Approximate values from a learned model for materials that may not exist (not simulated directly).

Formula, Symmetry, Theory, Speed of sound (transverse waves) [km/s]
La2Ag3InAu4, P-4m2, ML-r²SCAN, 1.132